ML-r2SCAN gives Al₃RhTi₂ (P6₃/mmc) an estimated bandgap of 0.00 eV.

ML-r2SCAN+U gives CrO₆PrTe (P3̄1c) (remark: 4f levels left out) an estimated bandgap of 3.16 eV.